Estimated by a model fitted to DFT

* zinc-blende GaSb, Cd substituting Ga and migrating via a Ga vacancy carrying total charge +2: estimated HSE06 migration energy 1.69 eV
* β-Si3N4, nearest-neighbor pair of Ti replacing a Si atom and N on the Si site: ML-predicted HSE06 (remark: shallow levels aren't counted) energy of the -3/-4 transition above the valence band top 4.91 eV
* zinc-blende GaAs [F-43m], Al_Ga substitutional defect next to Cl occupying one As site: estimated HSE06 binding energy (positive if they attract) (Al_Ga(0) + Cl_As(0) → Al_Ga–Cl_As(0)) 0.36 eV
* HfO2, 0 state of Pd_i, monoclinic: ML-r2SCAN migration barrier 2.37 eV
* rutile TiO2 [P42/mnm], N occupying one O site with Si on the Ti sublattice as its nearest neighbour: estimated HSE06 energy gain upon N_O(-1) + Si_Ti(0) → N_O–Si_Ti(-1) -0.03 eV
* monoclinic ZrO2 [P21/c], substitutional Ge on the Zr site directly beside an extra Na atom between lattice sites: surrogate HSE06 (remark: shallow levels aren't counted) thermodynamic charge transition level (+1/-1) from the valence band 3.56 eV
* diamond cubic Si, In-on-Si substitution and Ag at a site normally held by Si side by side: ML-predicted HSE06 binding energy of the complex formed via Ag_Si(0) + In_Si(-1) → Ag_Si–In_Si(-1) 0.87 eV
* 3C-SiC, single Pt atom replacing Si immediately neighbouring the K_i defect: ML-HSE06 (remark: shallow levels aren't counted) transition level above valence band (0/-1) 1.54 eV